# Values estimated by a neural network for possibly hypothetical materials (not first-principles results)

We ran ML-r2SCAN+rVV10 on AgPtTe4 [Imma] and found that its hyperbolic bandwidth is 0.000 eV.

We ran ML-DFT (r2SCAN) on tetragonal HfIn6Pd [P4/mmm] and found that its min. plasma freq. is 4.53 eV.

When CsMgP [P63/mmc] is calculated with ML-DFT (r2SCAN), the hole polaron stabilization energy is 50 meV.

When orthorhombic ScTi5 [Cmmm] is calculated with ML-DFT (r2SCAN), the reflectivity for light of wavelength 550 nm is 53.5 %.

When trigonal As2Mg3P2Zr [P3m1] is calculated with ML-DFT (r2SCAN), the bulk-to-shear modulus ratio is 1.83.

We ran ML-DFT (r2SCAN) on ZnIn4Ga4Co4Ru [C2/m] and found that its reflectivity for light of wavelength 450 nm is 50.1 %.

We ran ML-DFT (r2SCAN) on monoclinic CaP4Sc2Zr [P2/m] and found that its 12 component of the elastic stiffness tensor in Voigt notation is 46 GPa.

We ran ML-r2SCAN+rVV10 on orthorhombic BiLaSe2 [Cccm] and found that its mass density is 7.08 g cm⁻³.

We ran ML-DFT (r2SCAN) on Ti5Au3Se [P63/mcm] and found that its Fermi-level density of states is 0.651 per eV per atom.

When tetragonal Pb3RaSe4 [I4/mmm] is calculated with ML-r2SCAN+SOC, the conduction band spin-splitting energy is 0.0 meV.

We ran ML-r2SCAN and r2SCAN+rVV10 on MnAl2Cl8 [C2/c] and found that its frequency of the highest polar LO mode is 548 cm-1.

When tetragonal AlInP2(100) [zincblende (110)] on top of cubic BaS(100) is calculated with ML-r2SCAN+rVV10, the interfacial dipole shift is 2.09 eV.

When tetragonal CuIr3Sc4Y2 [P-4m2] is calculated with ML-DFT (r2SCAN), the ε″ (interband, 0.5 eV) is 63.

We ran ML-DFT (r2SCAN) on hexagonal Ag5Th [P6/mmm] and found that its cell volume per atom is 20.4 Å³/atom.

We ran ML-rev-vdW-DF2 on hexagonal Hf3Se2Ta [P6_3/mmc] and found that its cell volume per atom is 19.5 Å³/atom.

We ran ML-r2SCAN+rVV10 on orthorhombic Ni3Pd6ReTaTe10 [Pmn2_1] and found that its min. plasma freq. is 1.07 eV.